Bi2PdRuHf2(102) slab in I-42d by ML-DFT (PBEsol) => surface energy σ 1.53 J/m^2